These calculated values have been blurred a little, so none is exact

approximate HSE06 run on ordered Hf0.5Zr0.5O2 (space group Pc, #7), V_O–C_O, modeled as an ordered alloy finished: E_b for C_O (q = -2) + V_O (q = -2) ⇌ (C_O–V_O) (q = -4) (> 0 is attractive) = 0.13 eV
approximate HSE06 run on monoclinic hafnium(IV) oxide, Si_Hf–Si_Hf finished: E_b for Si_Hf (q = 0) + Si_Hf (q = 0) ⇌ (Si_Hf–Si_Hf) (q = 0) (> 0 is attractive) = 0.59 eV
approximate HSE06 run on c-elemental silicon, C_Si–Au_Si finished: E_b for Au_Si (q = 0) + C_Si (q = 0) ⇌ (Au_Si–C_Si) (q = 0) (> 0 is attractive) = 0.63 eV
approximate HSE06 run on β-trisilicon tetranitride (space group P63/m, #176), H_i–P_Si finished: E_b for P_Si (q = +1) + H_i (q = -1) ⇌ (P_Si–H_i) (q = 0) (> 0 is attractive) = 1.03 eV
approximate HSE06 run on cubic yttrium sesquioxide (space group Ia-3, #206), Zr_Y–Ca_Y finished: E_b for Ca_Y (q = -1) + Zr_Y (q = 0) ⇌ (Ca_Y–Zr_Y) (q = -1) (> 0 is attractive) = 0.33 eV
approximate HSE06 run on 2H-tungsten(IV) selenide, H_i–V_Se finished: E_b for V_Se (q = 0) + H_i (q = +1) ⇌ (V_Se–H_i) (q = +1) (> 0 is attractive) = 1.37 eV
approximate HSE06 run on quartz (silicon(IV) oxide) (space group P3221, #154), Sn_Si–F_O finished: E_b for F_O (q = +1) + Sn_Si (q = 0) ⇌ (F_O–Sn_Si) (q = +1) (> 0 is attractive) = 0.86 eV
approximate HSE06 run on 4H-carborundum, S_C–S_C (remark: S_C–S_C(+4) may not be converged) finished: E_b for E_F at the VBM (> 0 is attractive) = -1.87 eV
approximate HSE06 run on monoclinic zirconium(IV) oxide, N_O–Ga_Zr finished: E_b for Ga_Zr (q = -1) + N_O (q = -1) ⇌ (Ga_Zr–N_O) (q = -2) (> 0 is attractive) = 0.07 eV
approximate HSE06 run on cubic scandium sesquioxide (space group Ia-3, #206), F_O–Al_Sc finished: E_b for neutral defects (> 0 is attractive) = -0.3 eV
approximate HSE06 run on 2H-aluminium nitride, V_N–Ca_Al finished: E_b for Ca_Al (q = -1) + V_N (q = +1) ⇌ (Ca_Al–V_N) (q = 0) (> 0 is attractive) = 1.64 eV
approximate HSE06 run on anatase TiO2 (space group I41/amd), F on O's site next to Y on Ti's site finished: E_b for F_O (q = +1) + Y_Ti (q = -1) ⇌ (F_O–Y_Ti) (q = 0) (> 0 is attractive) = 0.72 eV